A fitted model's guesses for known or invented materials:

Compound	Symmetry	Functional	Mean linear thermal expansion coefficient at 300 K from r2SCAN [×10⁻⁶ K⁻¹]
PAuSe2S2	P-1	ML-r2SCAN+rVV10, quasi-harmonic to first order	17.9
Sc6SiW2	Fmmm	ML-r2SCAN, quasi-harmonic to first order	8.9